Surrogate-model predictions

According to estimated HSE06 hybrid DFT, Ti migration by the interstitial mechanism in SiC in P63mc (4H, charge +1) has a migration barrier of 2.97 eV.
At the ML-estimated r2SCAN meta-GGA level, sulfur interstitial migration in rhombohedral lanthanum aluminum oxide (charge state +2) shows a migration barrier of 1.59 eV.
According to ML-predicted HSE06 hybrid DFT, v_Zr-mediated Mn_Zr diffusion in tetragonal zirconium oxide (charge state -3) has a migration barrier of 3.15 eV.
At the ML-predicted r2SCAN meta-GGA level, v_Al-mediated Nb_Al diffusion in corundum aluminium oxide (charge state -1) shows a migration barrier of 2.75 eV.